Properties predicted by machine learning for real and hypothetical materials.

formula  space group  method  formation energy [eV/atom]
Re2C  P63/mmc  ML-r2SCAN+rVV10  0.0